A fitted model's guesses for possibly hypothetical materials (not first-principles results):

[ML-r2SCAN] ScPtSb [F-43m]: hole effective mass mh* = 0.311 m0
[ML-r2SCAN] tetragonal NaSnF₅ [P4₁22]: hole effective mass mh* = 15.9 m0
[ML-r2SCAN] orthorhombic Sr(AsF₆)(BF₄) [Pnma]: hole effective mass mh* = 20.6 m0
[ML-r²SCAN+rVV10] orthorhombic FrZnCeS₃ [Cmcm]: hole effective mass mh* = 46 m0
[ML-r2SCAN] triclinic C₂₂H₃₂N₂O₁₁ [P1]: hole effective mass mh* = 14.3 m0
[ML-r²SCAN+rVV10] orthorhombic SrGdCuTe₂O [Cmcm]: hole effective mass mh* = 0.53 m0
[ML-r²SCAN+rVV10] rhombohedral TeS₂ [R3̄m]: hole effective mass mh* = 0.68 m0
[ML-r²SCAN+rVV10] orthorhombic Ga₂Sb₂Ru₆S₃O₂₄ [Pnma]: hole effective mass mh* = 8.2 m0
[ML-r²SCAN+rVV10] orthorhombic CuAsF₅ [Pnna]: hole effective mass mh* = 5.9 m0
[ML-r²SCAN+rVV10] cubic Ce₃Sb₄ [I4̄3d]: hole effective mass mh* = 2.08 m0
[ML-r²SCAN+U] monoclinic AgFeZr₂O₆ [C2/c]: hole effective mass mh* = 10.4 m0
[ML-r2SCAN] Ca2[Co3O4(OH)4]Cl [P21/c]: hole effective mass mh* = 12.8 m0
[ML-r²SCAN, averaged at 300 K, over all directions] cubic Ni₃B₇O₁₃Br: direction-averaged hole mass = 9.7 m0
[ML-r²SCAN+U] triclinic Gd₄Mg₃Mn₃Ni₇P₆O₃₇ [P1̄]: hole effective mass mh* = 11.5 m0
[ML-r2SCAN] SrInO2I [P1]: hole effective mass mh* = 1.79 m0
[ML-r²SCAN+rVV10] SrTh2B2O8 [R-3m]: hole effective mass mh* = 1.87 m0
[ML-r2SCAN] monoclinic LuSc₃N₄ [P2/c]: hole effective mass mh* = 0.46 m0
[ML-r2SCAN] tetragonal Tl₂SrCl₂F₂ [I4/mmm]: hole effective mass mh* = 1.46 m0
[ML-r2SCAN] tetragonal K₂AsOF₅ [I4mm]: hole effective mass mh* = 5.4 m0
[ML-r²SCAN+rVV10] K2HgZrI6 [Imm2]: hole effective mass mh* = 1.21 m0
[ML-r2SCAN] monoclinic Li₃Ta₆BiO₁₈ [P2/m]: hole effective mass mh* = 3.6 m0
[ML-r²SCAN+rVV10] monoclinic C₁₄H₁₆NiN₂O₆Se [C2/c]: hole effective mass mh* = 8.7 m0
[ML-r2SCAN] tetragonal Pd₂SiS₄ [P4/nmm]: hole effective mass mh* = 1.42 m0
[ML-r²SCAN+rVV10] rhombohedral GeSb₂Se₄ [R3m]: hole effective mass mh* = 0.249 m0